Co2OsSi4 in I41/a, tetragonal; ML-DFT (r2SCAN); daylight transmission at 10 nm thickness 29.3 %
MoNi3Pt2 in C2/m, monoclinic; ML-DFT (r2SCAN); daylight transmission at 10 nm thickness 10.4 %
Sc8GeAs3Te4 in R-3m, rhombohedral; ML-DFT (r2SCAN); daylight transmission at 10 nm thickness 41.6 %
CuRh2Pd in R-3m; ML-DFT (r2SCAN); daylight transmission at 10 nm thickness 16.6 %